Approximate values from a learned model for real and hypothetical materials (not calculations):

At the ML-r2SCAN level, Ti15Zn6Cu4Ge2Te5 (space group No. 38) shows a 650 nm reflectance of 51.0 %.